Estimates, from a fitted model

For each compound: ML-estimated band gap [eV]; ML-estimated enthalpy of formation from the elements [eV/atom]; ML-estimated bulk modulus B [GPa]
CrAg(RbS3)2 | 1.3 -0.77 22.7
CaTiSi₂O₇ | 4.4 -3.26 130
BaH₄O₃ | 5.9 -1.64 33.0
SbSeCl [Pnma] | 2.0 -0.56 25.4
MoWS3.8Se0.2 | 1.9 -0.93 56
Na₄Zn(GeSe₃)₂ | 2.5 -0.94 29.4
SrHf(AsO4)2 | 4.9 -2.49 62
Ba₃Zr₂Se₇ | 0.9 -1.94 56
Cs2IrO3 | 0.69 -1.33 38.0
AlAs₃Cl₉N₃ | 3.7 -0.67 10.2
Cs1.7K0.3P2PdSe6 | 1.7 -0.69 14.5
Be₂SrP₂ | 1.6 -0.85 76
Sr₃Ge₀.₃Sn₀.₇Sb₂Se₈ | 1.0 -1.12 35.6
Sn₀.₈B₀.₂O₂ [P4₂/mnm] | 3.9 -2.06 200
Ag₂NiSnSe₄ | 0.8 -0.28 44.6
Ag₄Tl₃S₁₄ | 2.0 -0.14 26.4